# Surrogate-model predictions for real and hypothetical materials (not simulated directly)

| Crystal | Symmetry | Case | Method | Result |
|---|---|---|---|---|
| Ti3V2Fe3Ru4 | Fm-3m | - | ML-DFT (r2SCAN) | Debye temperature 498 K |
| Ra2ZnSe3 | Pnma | - | ML-DFT (r2SCAN) | predicted least direct gap 2.21 eV |
| CuAlS2(101) on a CsF(110) substrate | - | - | ML-r2SCAN+rVV10 | interface dipole 2.38 eV |
| MnHfSe4 | P2/m | - | ML-r2SCAN+rVV10 | states at Fermi level 0.089 per eV per atom |
| ZrV6Bi4MoS15 | Pmm2 | - | ML-DFT (r2SCAN) | magnetisation 0.003 T |
| SrBi2B2O7 | I-42d | - | ML-DFT (r2SCAN) | largest shear thickness coupling k2 1.4 % |
| LiMn4U3O12 | P-3 | - | ML-DFT (r2SCAN) | distance to the next conduction band of its spin 0.02 eV |
| Mg5Fe6In | Immm | - | ML-DFT (r2SCAN) | elastic constant (C12) 58 GPa |
| Tc2WAu3 | P4/nmm | - | ML-DFT (r2SCAN) | volume 16.1 Å³ per atom |
| CaMgSeS | R3m | - | ML-DFT (r2SCAN) | r2SCAN gap without the coupling 2.93 eV |
| Sm8Pd7BiSb16 | I-4m2 | - | ML-DFT (r2SCAN) | interband ε2 (0.75 eV) 46.8 |
| CaIr3P | P4/nmm | - | ML-DFT (r2SCAN) | longitudinal sound speed 4.87 km/s |
| ZnScInF6 | P312 | - | ML-r2SCAN + spin-orbit coupling | conduction spin splitting 0.0 meV |
| Cu2MgMnS4 | I-42m | neutral vacant S site, S-rich | ML-r2SCAN+rVV10 | unrelaxed formation energy 3.04 eV |
| Th2Te | I4/mcm | - | ML-DFT (r2SCAN) | interband ε2 (1.5 eV) 30.0 |
| Ag4AuZn4 | I4/mmm | - | ML-DFT (r2SCAN) | density 10.5 g/cm³ |
| Ag8Ni2Rh | C2/m | - | ML-DFT (r2SCAN) | interband ε2 (1 eV) 35.1 |
| MnFeGa2 | Pmmm | - | ML-DFT (r2SCAN) | reflectance (dip in reflectance) 47.9 % |
| Ti4Ag9SnPd | Cm | - | ML-DFT (r2SCAN) | elastic constant (C11) 171 GPa |
| Ir2As | I4/mmm | - | ML-DFT (r2SCAN) | size of the spin polarisation at Fermi level 3.6 % |
| SrHfSi3O9 | P-6c2 | 300 K | ML-DFT (r2SCAN) | heat capacity weighted anharmonic linewidth percent of frequency 1.87 |
| Y2GeS4 | Pnma | - | ML-DFT (r2SCAN) | highest longitudinal phonon frequency at gamma 364 cm-1 |
| La2Sc2TeC2O | P4/mmm | - | ML-DFT (r2SCAN) | daylight through a 10 nm film 44.9 % |
| HfTaIr | Pmmn | - | ML-DFT (r2SCAN) | interband ε2 (1 eV) 39.7 |